Neural-network predictions.

We ran ML-r2SCAN and HSE06 on Cd6 Ga2 Mn1 Se10 Si2 in P1 and found that its ionic permittivity is 3.76.
We ran ML-r2SCAN+rVV10 and r2SCAN on ordered Mg0.5Cd0.5S in P3m1 and found that its largest harvesting figure is 3.47 GPa.
We ran ML-DFT (r2SCAN) on La3 Mn4 O3 Ti2 in Cmme and found that its reflectance (550 nm) is 48.3 %.
We ran ML-DFT (r2SCAN) on C1 Co4 Ti8 in R-3m and found that its mean sound speed is 3.72 km/s.
When As2 S1 in I4122 is calculated with ML-DFT (r2SCAN), the largest clamped film e31f is 0.100 C/m².
When Fm-3m LiBr(100) on P4/nmm NaMgAs(001) is calculated with ML-r2SCAN+rVV10 with HSE06 band edges, the conduction offset (film less substrate) is 1.42 eV.
We ran ML-DFT (r2SCAN) on S4 Tb5 Zn1 in I4/m and found that its states at Fermi level is 0.297 per eV per atom.
When Ba1 Ca5 S6 in C2/m is calculated with ML-DFT (r2SCAN), the ionic permittivity is 7.5.
When Sr6Gd6Al10Pd3 in P3121 is calculated with ML-DFT (r2SCAN), the interband ε2 (2 eV) is 17.7.
We ran ML-DFT (r2SCAN) on Ag6 Au1 Mg5 in Immm and found that its rms Fermi velocity is 11.3 ×10⁵ m/s.
We ran ML-DFT (r2SCAN) on Ir2 Mg3 Si1 in Fd-3m and found that its spin polarisation at Fermi level is 10 %.
When Al2 La1 Li3 O6 in C2221 (absolute temperature 300 K) is calculated with ML-DFT (r2SCAN), the median speed (heat carriers) is 3.38 km/s.